All values below are estimates from a machine-learned model of what the named method would give, not calculations or measurements. Some random noise has been added.

For a system consisting of Cu(111) deposited over a sheet density of 2.6e14 manganese atoms per cm² on HfSiO4(100) (remark: not checked against measurements), the ML-r²SCAN work of separation after relaxation is 0.7 J/m2.
The ML-r²SCAN prediction for the relaxed separation energy per unit area of an interface holding 2.1e14 silicon atoms per square centimetre between Ag(111) and Ti-terminated Ti5Si3(0001) (remark: not checked against measurements) is about 1.69 J/m2.
Next is the Sn(100)-on-CoSi2(111) interface carrying 9.8e14 atoms/cm² of nitrogen (remark: not checked against measurements), where ML-r²SCAN puts the impurity-modified work of separation at 1.0 J/m2.
The relaxed work of separation obtained with ML-r2SCAN+rVV10 for Al(001) on MgO(001) with nitrogen at a coverage of 1/3 ML where the two meet (remark: this method failed a lab check: a work of adhesion's change between two substrates) is 0.99 J/m2.
In the case of Rh(111) on baddeleyite-structured ZrO2(-111) with chlorine at a dose of 5.3e14 cm^-2 where the two meet (remark: not checked against measurements), the impurity-modified work of separation from ML-r²SCAN is 0.1 J/m2.
What does ML-r²SCAN give for the relaxed work of adhesion of rutile-structured TiO2(110) coated with Rh(001), with zirconium at a coverage of 0.18 ML at the boundary (remark: not checked against measurements)? 1.5 J/m2.
The ML-r2SCAN+rVV10 result for the work of separation after relaxation of CuZn(110) deposited over 1.3e15 atoms/cm² of hydrogen on TaSi2(11-21) (remark: this method has passed no lab check, and failed one on pairs that react) is 1.1 J/m2.
When Rh(111)/LiF(110) with 3.8 atoms/nm² of chlorine between film and substrate (remark: this method failed a lab check: a work of adhesion's change between two substrates) is treated with ML-r2SCAN+rVV10, the relaxed separation energy per unit area is about 0.4 J/m2.
Checked the ML-r2SCAN+rVV10 impurity-modified work of separation for C49-structured TiSi2(001) covered first with carbon impurities at 1.2e15 cm⁻² and then with Au(111) (remark: this method has passed no lab check, and failed one on pairs that react) and got about 1.4 J/m2.
